Learned estimates of DFT results for materials that may not exist:

| crystal | symmetry | theory | remark | result |
|---|---|---|---|---|
| a-Si60C15O6H19 (density 2.457 g/cm³) | - | ML-r2SCAN+rVV10 | a learned potential made the glass | formation energy per atom (E_form) -0.06 eV atom⁻¹ |
| MgNi3(CO3)4 | R32 | ML-r2SCAN+U and HSE06 | - | static relative permittivity 7.4 |
| cubic BaSnO3(110) covered by rhombohedral Ni3S2(01-12) | - | ML-r2SCAN+rVV10 | this method failed a lab check | interfacial work of separation 1.37 J m⁻² |
| Sr2Al9Ga3Sb3As12 | No. 157 | ML-DFT (r2SCAN) | - | predicted E_g 0.00 eV |